{"compound": "Ga2VF6", "space_group": "P63/m", "method": "ML-r2SCAN+U and HSE06", "ε(0)": 11}
{"compound": "BaSr2Be4Ge4B4O21", "space_group": "Pmn2_1, No. 31", "method": "ML-DFT (r2SCAN)", "ε(0)": 9}
{"compound": "Cu4O(SeO3)3", "space_group": "P-1", "method": "ML-DFT (r2SCAN)", "ε(0)": 8}
{"compound": "Y3ScO6", "space_group": "Cmc2_1, No. 36", "method": "ML-hybrid DFT (HSE06)", "ε(0)": 15}
{"compound": "C8H8Br2NiN4", "space_group": "I-43m", "method": "ML-r2SCAN+rVV10 and HSE06", "ε(0)": 4.0}
{"compound": "Na2AuAs", "space_group": "Cmcm, No. 63", "method": "ML-HSEsol", "ε(0)": 20}
{"compound": "Ba2Sr2Cu2Te6Se3", "space_group": "P-1, No. 2", "method": "ML-r2SCAN and r2SCAN+rVV10", "ε(0)": 19}
{"compound": "C2H8NO3P", "space_group": "P2_12_12_1, No. 19", "method": "ML-r2SCAN and r2SCAN+rVV10", "ε(0)": 4.2}